Estimated by a model fitted to DFT

With ML-estimated HSE06 hybrid DFT, we obtain for the C–Si complex (C(i)–Si(C)) in cubic diamond (C) (remark: shallow levels aren't counted) a transition level above valence band (0/-1) of 3.33 eV.